These calculated values have been blurred a little, so none is exact

Crystal  Symmetry  System  Method  Remark  Result
monoclinic HfO2  -  extra, interstitial fluorine atom  approximate HSE06  F_i(+1) can rearrange into a lower defect; the host may rearrange around F_i(0); F_i can rearrange into a lower defect  distance of the +1/0 level below the conduction band 5.28 eV
beta-Ga2O3  C2/m  first-neighbour pair formed by one Zn atom in place of a host Ga atom and a single Ga vacancy  approximate HSE06  Zn_Ga–v_Ga(+1) can rearrange into a lower defect; the host may rearrange around Zn_Ga–v_Ga(+1); Zn_Ga–v_Ga can rearrange into a lower defect; v_Ga(+1) can rearrange into a lower defect; the host may rearrange around v_Ga(+1); v_Ga can rearrange into a lower defect  pair binding energy at total charge +1 0.88 eV